ML estimates for possibly hypothetical materials (not simulated directly)

When amorphous B90Al10 oxynitride with 38% N is calculated with ML-r²SCAN+rVV10 (remark: a learned potential made the glass), the density is 2.09 g/cm³.
When amorphous Zr0.48Ba0.33Si0.19OxNy (N/(N+O) = 0.2) is calculated with ML-r²SCAN+rVV10 (remark: a learned potential made the glass), the density is 4.96 g/cm³.
We ran ML-DFT-r2SCAN on amorphous K28Mo57Si15 (remark: a learned potential made the glass) and found that its density is 5.13 g/cm³.
We ran ML-r²SCAN+rVV10 on amorphous Ti0.8Te0.16Al0.04O1.98 (remark: a learned potential made the glass) and found that its density is 4.20 g/cm³.
When amorphous Ti68Nb18La10Zn4 oxide is calculated with ML-r²SCAN+rVV10 (remark: a learned potential made the glass), the density is 4.46 g/cm³.
When amorphous Ge38S36Te26 is calculated with ML-r²SCAN+rVV10 (remark: a learned potential made the glass), the density is 4.14 g/cm³.
When amorphous Nb0.55Ge0.26Sn0.19O2.275 is calculated with ML-r²SCAN+rVV10 (remark: a learned potential made the glass), the density is 4.50 g/cm³.
We ran ML-r²SCAN+rVV10 on amorphous La0.5Ta0.46Hf0.04O1.98 (remark: a learned potential made the glass) and found that its density is 7.27 g/cm³.
We ran ML-r²SCAN+rVV10 on amorphous Ge19P25S18Te38 (remark: a learned potential made the glass) and found that its density is 4.31 g/cm³.
When amorphous Zn0.56Al0.31Sn0.13O1.285 is calculated with ML-r²SCAN+rVV10 (remark: a learned potential made the glass), the density is 4.97 g/cm³.
We ran ML-DFT-r2SCAN on amorphous Hf39Ni9W52 (remark: a learned potential made the glass) and found that its density is 15.77 g/cm³.
We ran ML-r²SCAN+rVV10 on amorphous Mg41Al41Ti12Hf6 oxide (remark: a learned potential made the glass) and found that its density is 3.71 g/cm³.
We ran ML-r²SCAN+rVV10 on amorphous In14Se16Sn47Te23 (remark: a learned potential made the glass) and found that its density is 5.85 g/cm³.
When amorphous Si69Ir26Y5 oxide is calculated with ML-r²SCAN+rVV10 (remark: a learned potential made the glass), the density is 3.69 g/cm³.
When amorphous Si73Al27 oxynitride with 74% N is calculated with ML-r²SCAN+rVV10 (remark: a learned potential made the glass), the density is 2.99 g/cm³.
We ran ML-r²SCAN+rVV10 on amorphous Y62Pt28Hf10 oxide (remark: a learned potential made the glass) and found that its density is 6.68 g/cm³.
When amorphous Hf9Ni24W67 is calculated with ML-DFT-r2SCAN (remark: a learned potential made the glass), the density is 16.44 g/cm³.
When amorphous Si0.54Al0.28Nb0.18OxNy (N/(N+O) = 0.19) is calculated with ML-r²SCAN+rVV10 (remark: a learned potential made the glass), the density is 3.12 g/cm³.
When amorphous Si15Sn85 is calculated with ML-r²SCAN+rVV10 (remark: a learned potential made the glass), the density is 5.67 g/cm³.
When amorphous Si0.63B0.29Mg0.08OxNy (N/(N+O) = 0.5) is calculated with ML-r²SCAN+rVV10 (remark: a learned potential made the glass), the density is 2.53 g/cm³.
We ran ML-DFT-r2SCAN on amorphous Fe15In18N35Zr32 (remark: a learned potential made the glass) and found that its density is 6.66 g/cm³.
We ran ML-r²SCAN+rVV10 on amorphous Si0.65B0.19P0.16O1.985 (remark: a learned potential made the glass) and found that its density is 2.20 g/cm³.
We ran ML-r²SCAN+rVV10 on amorphous Al53Ti38Si9 oxide (remark: a learned potential made the glass) and found that its density is 3.40 g/cm³.
We ran ML-r²SCAN+rVV10 on glassy (Nb2O5)0.587(BaO)0.413 (remark: a learned potential made the glass) and found that its density is 4.69 g/cm³.
We ran ML-r²SCAN+rVV10 on amorphous Co87La13 oxide (remark: a learned potential made the glass) and found that its density is 5.86 g/cm³.
We ran ML-DFT-r2SCAN on amorphous B13Co3Fe84 (remark: a learned potential made the glass) and found that its density is 7.49 g/cm³.
When amorphous Y67Si18N15 oxide is calculated with ML-r²SCAN+rVV10 (remark: a learned potential made the glass), the density is 4.71 g/cm³.
We ran ML-r²SCAN+rVV10 on amorphous Si0.68Ti0.16La0.12Ga0.04O1.92 (remark: a learned potential made the glass) and found that its density is 3.07 g/cm³.
When amorphous In3S3Sb47Te47 is calculated with ML-r²SCAN+rVV10 (remark: a learned potential made the glass), the density is 5.86 g/cm³.
When amorphous Hf0.43Ta0.32Y0.19La0.06O2.035 is calculated with ML-r²SCAN+rVV10 (remark: a learned potential made the glass), the density is 8.09 g/cm³.
We ran ML-r²SCAN+rVV10 on amorphous Ge7Se37Si17Te39 (remark: a learned potential made the glass) and found that its density is 4.37 g/cm³.
When amorphous Hf0.32Al0.27Mg0.25Si0.16OxNy (N/(N+O) = 0.21) is calculated with ML-r²SCAN+rVV10 (remark: a learned potential made the glass), the density is 5.57 g/cm³.